formula  space group  case  theory  result
Sb6Se2S  Pn-3m  antimony vacancy diffusion, ion charge: 1, path: the easiest  ML-r2SCAN on a learned potential's paths  migration energy barrier 0.72 eV
Gd4SnGe3O14  I-4m2  -  ML-hybrid DFT (HSE06)  ε∞ 3.75